Estimated by a model fitted to DFT

At the ML-estimated r2SCAN+rVV10 level, CuAl2(211) (I4/mcm)/HgPo(110) (Fm-3m) shows a W_sep of 1.38 J/m^2.
At the ML-estimated r2SCAN+rVV10 level, Th3N4(0001) (R-3m)/Li2Te(111) (Fm-3m) shows a W_sep of 0.78 J/m^2.
At the ML-estimated r2SCAN+rVV10 level, MnSb(10-10) (P6_3/mmc)/ScAl3N4(010) (Cm) [wurtzite (11-20)] (remark: this method failed a lab check: work of separation) shows a W_sep of 1.06 J/m^2.
At the ML-estimated r2SCAN+rVV10 level, Ta4N5(001) (I4/m)/TaAs2(20-1) (C2/m) shows a W_sep of 1.72 J/m^2.
According to ML-estimated r2SCAN+rVV10, Nb(110) (Im-3m)/RbCl(110) (Fm-3m) (remark: this method failed a lab check: work of separation) has a W_sep of 0.46 J/m^2.
At the ML-estimated r2SCAN+rVV10 level, Hf3AlN(001) (Cmcm)/CuGaS2(101) (I-42d) (remark: this method failed a lab check: work of separation) shows a W_sep of 2.35 J/m^2.
According to ML-estimated r2SCAN+rVV10, Pc Ag2ZnSiS4(010) on C2/c YNbO4(22-1) has a W_sep of 0.92 J/m^2.
According to ML-estimated r2SCAN+rVV10, Al2O3(0001) (R-3c)/SiC2N4(111) (Pn-3m) has a W_sep of 1.56 J/m^2.
At the ML-estimated r2SCAN+rVV10 level, Cr3C2(100) (Pnma)/Fe(110) (Im-3m) shows a W_sep of 5 J/m^2.
According to ML-estimated r2SCAN+rVV10, Ti2AlC(0001) (P6_3/mmc)/TiB2(10-12) (P6/mmm) has a W_sep of 4.72 J/m^2.
According to ML-estimated r2SCAN+rVV10, Nb(110) (Im-3m)/AgYTe2(001) (P-42_1m) (remark: this method failed a lab check: work of separation) has a W_sep of 1.77 J/m^2.
According to ML-estimated r2SCAN+rVV10, Ce(001) on top of Ta3N5(011) (pseudobrookite structure) (remark: this method failed its lab check) has a W_sep of 2.95 J/m^2.
According to ML-estimated r2SCAN+rVV10, Fd-3m HfMo2(110) on Fm-3m Cs2ZrCl6(110) (remark: this method failed a lab check: work of separation) has a W_sep of 0.92 J/m^2.
At the ML-estimated r2SCAN+rVV10 level, IrO2(100) (P4_2/mnm)/AuSn4(001) (Ccce) shows a W_sep of 1.96 J/m^2.
At the ML-estimated r2SCAN+rVV10 level, Fd-3m LaRh2(111) on Pmn21 Te2SO7(110) (remark: this method failed a lab check: work of separation) shows a W_sep of 1.9 J/m^2.
According to ML-estimated r2SCAN+rVV10, MoB2(01-12) (R-3m)/Rb2PtCl6(111) (Fm-3m) (remark: this method failed a lab check: work of separation) has a W_sep of 1.22 J/m^2.
According to ML-estimated r2SCAN+rVV10, Zr(0001) on top of HfN(001) (rock salt structure) (remark: this method has passed no lab check, and failed one on pairs that react) has a W_sep of 3.38 J/m^2.
At the ML-estimated r2SCAN+rVV10 level, La10Si8O3(10-10) (P6/mmm)/LuIr2(111) (Fd-3m) shows a W_sep of 3.49 J/m^2.
According to ML-estimated r2SCAN+rVV10, Co(100) (Fm-3m)/LaRh(111) (Cmcm) has a W_sep of 2.9 J/m^2.
At the ML-estimated r2SCAN+rVV10 level, BaAgP(10-10) (P6_3/mmc)/MgTa2O6(100) (P4_2/mnm) shows a W_sep of 0.59 J/m^2.
According to ML-estimated r2SCAN+rVV10, I41/amd ZrSiO4(110) on I41/amd LuPO4(110) has a W_sep of 1.26 J/m^2.
According to ML-estimated r2SCAN+rVV10, P63/mmc Ti2GaC(0001) on P4/nmm BaHCl(001) (remark: this method failed a lab check: work of separation) has a W_sep of 0.94 J/m^2.
At the ML-estimated r2SCAN+rVV10 level, CaSO4(010) (Cmcm)/Na2Se(110) (Fm-3m) shows a W_sep of 0.39 J/m^2.
At the ML-estimated r2SCAN+rVV10 level, PtIn2(111) (Fm-3m)/Ag3Sn(100) (Pmmn) shows a W_sep of 1.43 J/m^2.
At the ML-estimated r2SCAN+rVV10 level, P63/mmc Ta4AlC3(0001) on Pm-3m TiTc(100) shows a W_sep of 5.34 J/m^2.
According to ML-estimated r2SCAN+rVV10, Al(111) (Fm-3m)/KLaTe2(10-14) (R-3m) (remark: this method failed a lab check: work of separation) has a W_sep of 0.53 J/m^2.
According to ML-estimated r2SCAN+rVV10, Pb(111) (Fm-3m)/KN3(100) (I4/mcm) (remark: this method failed a lab check: work of separation) has a W_sep of 0.26 J/m^2.
At the ML-estimated r2SCAN+rVV10 level, CuMnAs(100) (P4/nmm)/BaF2(111) (Fm-3m) (remark: this method failed a lab check: work of separation) shows a W_sep of 0.77 J/m^2.
At the ML-estimated r2SCAN+rVV10 level, YbSi2(10-11) (P6/mmm)/HfO2(10-1) (P2_1/c) (remark: this method failed a lab check: work of separation) shows a W_sep of 1.29 J/m^2.
At the ML-estimated r2SCAN+rVV10 level, Ce(001) on RhSi(110) (FeSi structure) (remark: this method has passed no lab check, and failed one on pairs that react) shows a W_sep of 3.09 J/m^2.
At the ML-estimated r2SCAN+rVV10 level, Pnma Pd3B(010) on Ima2 Ca2Ga2O5(010) (remark: this method failed a lab check: work of separation) shows a W_sep of 1.36 J/m^2.
According to ML-estimated r2SCAN+rVV10, Fddd TiSi2(001) on P6/mmm HfB2(10-11) has a W_sep of 3.27 J/m^2.